BeGa5SiBAs8 (space group P-42m)
functional: ML-HSE06
estimated VBM–CBM gap: 1.29 eV

Pb8O13 (space group R-3)
functional: ML-GW (G0W0@HSE06)
estimated VBM–CBM gap: 2.65 eV

monoclinic C$_9$H$_9$BrO (space group P2$_1$/c, monoclinic)
functional: ML-HSE06
estimated VBM–CBM gap: 4.14 eV

monoclinic TiAlAcSrO$_6$ (space group P2$_1$/m, monoclinic)
functional: ML-HSE06
estimated VBM–CBM gap: 4.47 eV

monoclinic V$_2$TiSrO$_8$ (space group C2/m, monoclinic)
functional: ML-HSE06
estimated VBM–CBM gap: 3.90 eV

monoclinic NiBa$_2$F$_6$ (space group P2$_1$/c, monoclinic)
functional: ML-HSE06
estimated VBM–CBM gap: 6.42 eV

orthorhombic Sn$_8$In$_{16}$Zn$_7$MgN$_{32}$ (space group Pmc2$_1$, orthorhombic)
functional: ML-HSE06+D3
estimated VBM–CBM gap: 1.11 eV

trigonal HfAl$_2$BaO$_6$ (space group P$\bar{3}$m1, trigonal)
functional: ML-HSE06
estimated VBM–CBM gap: 5.46 eV

monoclinic C$_{15}$H$_7$N$_5$Se (space group P2$_1$, monoclinic)
functional: ML-HSE06
estimated VBM–CBM gap: 2.30 eV

triclinic EuGeP$_2$O$_8$ (space group P$\bar{1}$, triclinic)
functional: ML-HSE06
estimated VBM–CBM gap: 2.14 eV

trigonal strontium nickel niobate (space group P$\bar{3}$m1, trigonal)
functional: ML-GW (G0W0@r²SCAN)
estimated VBM–CBM gap: 3.68 eV

LaGa2AgTe3 (space group P21)
functional: ML-DD-r²SCANH with spin-orbit coupling
estimated VBM–CBM gap: 0.99 eV

tetragonal AlMg$_2$CuS$_4$ (space group I$\bar{4}$2m, tetragonal)
functional: ML-HSE06
estimated VBM–CBM gap: 3.43 eV

tetragonal VNbLa$_2$O$_8$ (space group I$\bar{4}$, tetragonal)
functional: ML-GW (G0W0@r²SCAN)
estimated VBM–CBM gap: 5.24 eV

monoclinic Fe$_4$AgF$_{14}$ (space group C2/m, monoclinic)
functional: ML-HSE06
estimated VBM–CBM gap: 2.67 eV

MnAl2I8 (space group C2/m)
functional: ML-HSE06
estimated VBM–CBM gap: 3.68 eV

monoclinic Ga$_3$SbSe$_3$ (space group P2$_1$/m, monoclinic)
functional: ML-G0W0 with spin-orbit coupling
estimated VBM–CBM gap: 1.05 eV

PbSc2S4 (space group C2/m)
functional: ML-HSE06
estimated VBM–CBM gap: 2.04 eV

rhombohedral HgCr$_4$NaO$_8$ (space group R$\bar{3}$, rhombohedral)
functional: ML-HSE06
estimated VBM–CBM gap: 1.55 eV

monoclinic CdAg$_2$SiTeS$_3$ (space group Cm, monoclinic)
functional: ML-HSE06
estimated VBM–CBM gap: 1.52 eV

rhombohedral Ba$_2$TeI$_2$ (space group R$\bar{3}$m, rhombohedral)
functional: ML-HSE06+D3
estimated VBM–CBM gap: 3.33 eV

monoclinic Hf$_3$Te$_3$PRhSe$_{13}$ (space group C2/c, monoclinic)
functional: ML-DD-r²SCANH with spin-orbit coupling
estimated VBM–CBM gap: 1.22 eV

tetragonal AgNaSe (space group P4/nmm, tetragonal)
functional: ML-HSE06
estimated VBM–CBM gap: 0.99 eV

orthorhombic BiCu$_3$Ba$_2$Sb$_4$ (space group Immm, orthorhombic)
functional: ML-HSE06
estimated VBM–CBM gap: 0.00 eV